Estimates for ideal, clean interfaces

Formula & Theory & Remark & Result \\
\hline
cubic La(111)/hexagonal WN(10-10) & surrogate r2SCAN+rVV10 & - & interface separation energy 3.1 J/m^2 \\
cubic ScAs(100)/orthorhombic Ag3Sn(001) & surrogate r2SCAN+rVV10 & - & interface separation energy 0.9 J/m^2 \\
Al(001) bonded to Sn-terminated 211 MAX-type Ti2SnC(0001) & surrogate r2SCAN+rVV10 & this method has passed no lab check, and failed one on pairs that react & work of interfacial separation per unit area 1.8 J/m^2 \\
I-42m Ag2ZnSnS4(001) on Fm-3m BaO(100) & surrogate r2SCAN+rVV10 & - & interface separation energy 0.8 J/m^2 \\
rhombohedral Ni3Se2(01-12)/tetragonal CaHI(001) & surrogate r2SCAN+rVV10 & this method failed a lab check: work of separation & interface separation energy 0.2 J/m^2 \\
La(111) bonded to zircon-type ZrSiO4(100) & surrogate r2SCAN+rVV10 & this method failed a lab check: a work of adhesion's change between two substrates & work of interfacial separation per unit area 1.6 J/m^2 \\
orthorhombic VB(010)/cubic NbO(110) & surrogate r2SCAN+rVV10 & - & interface separation energy 2.6 J/m^2 \\
hexagonal Nb3S4(11-20)/tetragonal TaAs(001) & surrogate r2SCAN+rVV10 & - & interface separation energy 2.5 J/m^2 \\